Values estimated by a neural network for materials that may not exist (not calculations):

When ZrOS(110)/rhombohedral Ga2O3(0001) is calculated with ML-r2SCAN+rVV10 with HSE06 band edges, the ΔE_v (ZrOS relative to Ga2O3) is 1.43 eV.